README: all listed values are machine-learned estimates of what the stated method would give and should not be cited as calculations or measurements. Some random noise has been added.

For CuZn(110) in contact with C40-type TaSi2(11-21) across an interface containing S at 0.45 monolayer coverage (remark: this method has passed no lab check, and failed one on pairs that react), we find the estimated r2SCAN+rVV10 relaxed separation work (lower of the values for leaving the impurity on the film or on the substrate) to be about 1.0 J/m2.
In this work, the binding energy (neutral pair relative to its separate neutral parts, positive if bound) for the 1NN complex of Fe at an interstitial site with Ge at a site normally held by In in bixbyite In2O3 at the estimated HSE06 level is 0.4 eV.
With estimated r2SCAN, the relaxed separation energy per unit area for Nb(110)/polar orthorhombic hafnia-type ZrO2(100) with P at a coverage of 1/3 ML between film and substrate (remark: not checked against measurements) is 1.59 J/m2.
The impurity-modified work of separation for the interface between Au(111) and C40-type TaSi2(10-11) containing 1.8 atoms of C per square nanometre (remark: not checked against measurements), according to estimated r2SCAN, is about 1.89 J/m².
The estimated HSE06 prediction for the neutral-pair binding energy of Be on the Ge sublattice in the first coordination shell of the Mo_Ge substitutional defect in Ge (Fd-3m) is -0.2 eV.
For a single Au interstitial taken up by the Te monovacancy in zinc-blende CdTe (remark: all defects neutral), the pair binding energy at the estimated HSE06 level of theory is about 2.1 eV.
Based on estimated r2SCAN, the segregation energy (final minus initial energy as the dopant leaves the semiconductor interior for the best interface site) for substitutional Ga at the interface that Si3Ge(001) forms with amorphous Al0.5Ca0.5O0.91N0.23 (remark: an idealized interface; a learned potential made the glass) is estimated at about -0.4 eV.
Entry for a pair of adjacent defects in tetragonal SrTiO3 comprising one N atom in place of a host O atom and a single Zn interstitial: estimated HSE06 pair stabilization energy (energy saved by combining two neutral defects into a neutral complex) = 3.4 eV.
In the case of ZrO2(100) (polar orthorhombic hafnia structure) coated with Ni(111), with 6.5 atoms/nm² of C at the boundary (remark: this method failed a lab check: a work of adhesion's change between two substrates), the work of separation from estimated r2SCAN+rVV10 is 1.4 J/m².
In the estimated r2SCAN description of Ni(001) on β-NaFeO2-type LiGaO2(010) with 11.2 atoms/nm² of H where the two meet (remark: not checked against measurements), the impurity-modified work of separation is 1.3 J/m2.
System: the 1NN complex of H at a site normally held by P with substitutional Br on the P site in GaP; functional: estimated HSE06; association energy (energy released on pairing, with all species neutral): 2.3 eV.
The estimated r2SCAN+rVV10 number for the relaxed work of separation of Sn(100) on Hf-ended HfB2(0001) (aluminium diboride structure) with a sheet density of 4.9e14 N atoms per cm² where the two meet (remark: this method has passed no lab check, and failed one on pairs that react) is 1.72 J/m².
Modelling the nearest-neighbour pair of one Bi atom in place of a host Ge atom and one Ti atom in an interstitial position in GeO2 (P3121) with estimated HSE06, one finds that the complex binding energy (sum of the two neutral formation energies minus that of the neutral pair) is about 3.1 eV.
Our estimated HSE06 estimate of the defect-pair binding energy for the Ag interstitial and the C vacancy in adjacent positions in the 4H-SiC lattice (remark: all defects neutral) is 6.12 eV.
With the estimated HSE06 functional, the pair binding energy (energy of the isolated neutral defects minus that of the neutral pair) for a complex of Cu occupying one Si site and the V_Si defect at nearest-neighbour separation in SiGe, ordered as zinc blende (the real alloy is random) works out to about 1.23 eV.
